Values estimated by a neural network for real and hypothetical materials.

ML-DFT (r2SCAN) predicts that CaLa₂O₄ in No. 182 (for T = 300 K) has a lattice thermal conductivity without isotope scattering of 2.8 W m-1 K-1.

ML-r2SCAN+rVV10 predicts that BeInAgSe₃ in No. 121 (for T = 300 K) has a lattice thermal conductivity without isotope scattering of 1.6 W m-1 K-1.

ML-DFT (r2SCAN) gives NdHfTaO₆ in No. 149 a directionally averaged lattice thermal conductivity κ_l at 300 K for a monoisotopic composition (Peierls–Boltzmann equation, r2SCAN) of 5 W m-1 K-1.

ML-DFT (r2SCAN) gives BaSm₂O₄ in No. 62 (for T = 300 K) a lattice thermal conductivity without isotope scattering of 4 W m-1 K-1.